The (041) surface of Ti2NbB2 (Cmmm) was studied in ML-r²SCAN, where its E_vac − EF equals 4.17 eV. Within ML-r²SCAN, V₂Tm₃H (114) (I-4m2) is found to have an E_vac − EF of 3.29 eV.